# A fitted model's guesses (not first-principles results)

| crystal | functional | remark | Young's contact angle [degrees] |
|---|---|---|---|
| tungsten(110) on top of Al-terminated aluminum diboride (0001) (aluminium diboride type) | ML-r2SCAN+rVV10 | this method failed a lab check | 84 |
| lithium(110) on top of zirconia(210) (polar orthorhombic hafnia structure) | ML-r2SCAN+rVV10 | this method failed a lab check | 0 |
| palladium(001) on top of titanium carbide (001) (rock salt type) | ML-r2SCAN+rVV10 | this method failed a lab check | 55 |
| platinum(111) on top of calcium fluoride (110) (fluorite type) | ML-r2SCAN+rVV10 | this method failed a lab check | 137 |
| Sc(0001) on Ga2O3(100) (β-gallia structure) | ML-r2SCAN+rVV10 | this method failed a lab check | 37 |
| antimony(0001) on top of tin monoxide (001) (litharge type) | ML-r2SCAN+rVV10 | this method failed a lab check | 87 |
| bismuth(0001) on top of gallium phosphate (01−12) (berlinite type) | ML-r2SCAN+rVV10 | this method failed a lab check | 82 |
| ruthenium aluminide (110) on top of Ti-terminated titanium tin carbide (0001) (211 MAX type) | ML-r2SCAN+rVV10 | this method failed a lab check | 34 |